| Crystal | Space group | System | Functional | Remark | Result |
|---|---|---|---|---|---|
| 1L-MoTe2 in contact with Ta (111) | - | - | ML-r²SCAN+rVV10 | - | work of adhesion W_adh for rigid separation 1.62 J m⁻² |
| Sr3MgPtO6 | R-3c | Li(Mg) | ML-hybrid DFT (HSE06) | further charges may be stable | acceptor ionization energy (0/-) 0.66 eV |
| a-S62Ge25Sb13 | - | - | ML-r²SCAN+D3 | a learned potential made the glass | estimated band gap excluding tail states 2.17 eV |
| amorphous Sb24Se18Fe39S19 | - | - | ML-r²SCAN with HSE06's shift | a learned potential made the glass; this method failed a lab check | estimated E_Tauc 1.58 eV |
| a-Ta2O5-Lu2O3-Bi2O3 (molar ratio 40:32:28) | - | - | ML-r²SCAN+rVV10 | a learned potential made the glass | dens. 8.66 g/cm3 |
| ZrFe6Si4 | R-3m | (10-14) surface | ML-DFT (r2SCAN) | - | work function Φ 4.22 eV |
| CsMo2O3(PO4)2 | P-1 | - | ML-r²SCAN+U | - | K0 36.7 GPa |
| HfTi2C2 | C2/m | neutral C vacancy, C-rich | ML-DFT (r2SCAN) | - | E_f 2.63 eV |
| Ag2HfI6 | Fdd2 | - | ML-r²SCAN+rVV10 | - | hole effective mass mh* 1.17 m₀ |
| film of Ce (111) on TiSi-ended Ti5Si3 (0001) | - | - | ML-r²SCAN+rVV10 | this method failed a lab check | work of interfacial separation per unit area 2.99 J m⁻² |
| amorphous Ge32Sb7Te61 | - | - | ML-r²SCAN+D3 | a learned potential made the glass | formation energy E_f 0.04 eV per atom |
| PdPb2(332) surface | I4/mcm | - | ML-RPBE | - | RPBE-calculated nitrogen adsorption energy ΔE_N* 1.89 eV |
| Ag2CaGeTe4 | I-42m | Vac(Te)^0, μ_Te at the Te-rich limit | ML-DFT (r2SCAN) | - | E_f 1.42 eV |
| a-W0.91Al0.09O1.17N1.13 | - | - | ML-r²SCAN+rVV10 | a learned potential made the glass | Young's modulus 106 GPa |
| amorphous Y41H47Sc12 at 2.536 g/cm³ | - | - | ML-r²SCAN+rVV10 | a learned potential made the glass | ΔEf -0.45 eV per atom |
| BaSnBi | Immm | - | ML-DFT (r2SCAN) | - | plasma frequency ωp 3.44 eV |